Approximate values: calculated results with some random noise added.

If approximate r2SCAN+rVV10 with HSE06 band edges is used for 1L-MoSTe/1L-SnS2 (remark: unreliable, as it has next to no gap; this method failed a lab check: barrier for holes), the resulting valence band offset of the bottom layer with respect to the top layer is -1.69 eV.
For Ga in Co at 750 K, the grain boundary segregation energy for the lowest-energy site expected from approximate DFT-r2SCAN is -0.3 eV.
We report the approximate r2SCAN (VASP, relaxed) segregation energy relative to the bulk for In for Si in plane 2 (site 4, with 4 Si as neighbours) at a contact of amorphous Ti0.50Si0.50 on Si, sample 8 as about -1.2 eV.
Note that the approximate r2SCAN+rVV10 with HSE06 band edges p-type Schottky barrier height for Pm-3m FeRh(110) on Fd-3m MgAl2O4(110) (remark: this method failed a lab check: a barrier's change between two metals on one substrate) is 3.48 eV.
Entry for 1L-MoSi2N4/1L-WTeSe (remark: this method failed a lab check: barrier for holes): approximate r2SCAN+rVV10 with HSE06 band edges valence band offset of the bottom layer with respect to the top layer = 0.94 eV.
The short answer is that the approximate DFT-HSE06 migration energy (Em) parallel to [0 0 1] for H migration by the interstitial mechanism in HfZrO4 (Pc, ordered ferroelectric, charge -1) is about 1.06 eV.
For P-6m2 NbN(10-10) on R-3m CaCN2(01-12) (remark: this method failed a lab check: a barrier's change between two metals on one substrate), the n-type Schottky barrier height expected from approximate r2SCAN+rVV10 with HSE06 band edges is 3.36 eV.
According to approximate DFT-r2SCAN, the E_mig for 3D diffusion for He_{i} diffusion in zinc-blende ZnS (F-43m, q = 0) equals 0.95 eV.
